Within ML-DFT-r2SCAN, the (111) facet of Ti8CPt4 (P-4m2, #115) is found to have a γ_surf of 2.29 J m⁻².
The (10-10) facet of NdMgGa (P-62m, #189) was studied in ML-DFT-r2SCAN, where its γ_surf equals 1.22 J m⁻².
The (11-2) facet of Cu2CdGeTeS3 (Cm, #8) was studied in ML-DFT-r2SCAN, where its γ_surf equals 0.43 J m⁻².
Within ML-DFT-r2SCAN, the (213) facet of CaAg2TiS4 (I-42m, #121) is found to have a γ_surf of 0.44 J m⁻².
Within ML-r2SCAN+rVV10, the (001) facet of Bi2SeS3 (Cmc21, #36) is found to have a γ_surf of 0.30 J m⁻².
The (0001) surface of Zr5In3Pt (P63/mcm) was studied in ML-DFT-r2SCAN, where its γ_surf equals 1.58 J m⁻².
Within ML-r2SCAN+U+rVV10, the (101) surface of Pt(OH)Cl (Pnma) is found to have a γ_surf of 0.47 J m⁻².
Within ML-DFT-r2SCAN, the (01-12) surface of CoMnTe6 (R-3) is found to have a γ_surf of 0.25 J m⁻².
The (311) facet of Ge6Al2O (Fm-3m, #225) was studied in ML-DFT-r2SCAN, where its γ_surf equals 0.88 J m⁻².
The (100) facet of CuGa2Se4 (P-42m, #111) was studied in ML-DFT-PBEsol, where its γ_surf equals 0.39 J m⁻².
The (201) facet of Bi2TiWO8 (P2221, #17) was studied in ML-DFT-r2SCAN, where its γ_surf equals 0.66 J m⁻².
The (10-10) facet of Ag4Ir6W4C3O21 (P31m, #157) was studied in ML-DFT-r2SCAN, where its γ_surf equals 1.20 J m⁻².